Values estimated by a neural network for possibly hypothetical materials (not calculations):

We ran ML-r²SCAN on Ra₃SrAl₄H₄O₁₂ (space group P1̄) and found that its density of states effective mass for electrons is 0.42 m0.
We ran ML-r²SCAN on YBaInS₄ (space group Imma) and found that its density of states effective mass for electrons is 0.254 m0.